Values estimated by a neural network for known or invented materials (not calculations).

[ML-r2SCAN+rVV10] Os(0001) in contact with S-terminated 211 MAX-type Ti2SC(0001) (remark: this method failed a lab check): wetting angle = 110 °
[ML-r2SCAN+rVV10] Pd(001) in contact with Fe2P-type Pd2Si(0001) (remark: this method failed a lab check): wetting angle = 48 °
[ML-r2SCAN+rVV10] NiAl(110) on CaZrO3(001) (orthorhombic perovskite structure) (remark: this method failed a lab check): wetting angle = 108 °
[ML-r2SCAN+rVV10] TiAl(101) in contact with scheelite-type BaWO4(101) (remark: this method failed a lab check): wetting angle = 129 °
[ML-r2SCAN+rVV10] Pd(001) in contact with orthorhombic perovskite-type NaTaO3(001) (remark: this method failed a lab check): wetting angle = 119 °
[ML-r2SCAN+rVV10] Li(110) on La-ended La2SiO5(010) (X1 oxyorthosilicate structure) (remark: this method failed a lab check): wetting angle = 13 °
[ML-r2SCAN+rVV10] Mo(110) on CoSi(110) (FeSi structure) (remark: this method failed a lab check): wetting angle = 75 °
[ML-r2SCAN+rVV10] Li(110) on CaTiO3(001) (orthorhombic perovskite structure) (remark: this method failed a lab check): wetting angle = 0 °
[ML-r2SCAN+rVV10] Ca(001) in contact with calcite-type MgCO3(10−14) (remark: this method failed a lab check): wetting angle = 63 °
[ML-r2SCAN+rVV10] Ba(110) in contact with spinel-type MgGa2O4(001) (remark: this method failed a lab check): wetting angle = 14 °
[ML-r2SCAN+rVV10] Pb(001) in contact with SiO2(101) (α-cristobalite type) (remark: this method failed a lab check): wetting angle = 125 °
[ML-r2SCAN+rVV10] Pt(111) on B-ended Mo2B(001) (CuAl2 structure) (remark: this method failed a lab check): wetting angle = 0 °
[ML-r2SCAN+rVV10] TiAl(101) on In2O3(01−12) (corundum structure) (remark: this method failed a lab check): wetting angle = 62 °
[ML-r2SCAN+rVV10] Ni(111) in contact with molybdenum disilicide-type WSi2(001) (remark: this method failed a lab check): wetting angle = 32 °
[ML-r2SCAN+rVV10] Ru(0001) in contact with TiAl-terminated antiperovskite-type Ti3AlC(001) (remark: this method failed a lab check): wetting angle = 69 °
[ML-r2SCAN+rVV10] Ir(001) on B-ended W2B(001) (CuAl2 structure) (remark: this method failed a lab check): wetting angle = 55 °
[ML-r2SCAN+rVV10] TiAl(101) in contact with Sr-terminated orthorhombic perovskite-type SrSnO3(010) (remark: this method failed a lab check): wetting angle = 111 °
[ML-r2SCAN+rVV10] Cd(0001) in contact with scheelite-type CaWO4(001) (remark: this method failed a lab check): wetting angle = 103 °
[ML-r2SCAN+rVV10] Sn(100) in contact with X1 oxyorthosilicate-type La2SiO5(100) (remark: this method failed a lab check): wetting angle = 79 °
[ML-r2SCAN+rVV10] K(110) in contact with In2O3(11−20) (corundum type) (remark: this method failed a lab check): wetting angle = 0 °
[ML-r2SCAN+rVV10] Al3Sc(111) in contact with TiSi2(001) (C54 type) (remark: this method failed a lab check): wetting angle = 31 °
[ML-r2SCAN+rVV10] Os(0001) in contact with delafossite-type PdCoO2(01−11) (remark: this method failed a lab check): wetting angle = 105 °
[ML-r2SCAN+rVV10] Zn(0001) on SrF2(111) (fluorite structure) (remark: this method failed a lab check): wetting angle = 111 °
[ML-r2SCAN+rVV10] Na(110) on MoN(10−10) (δ-MoN structure) (remark: this method failed a lab check): wetting angle = 0 °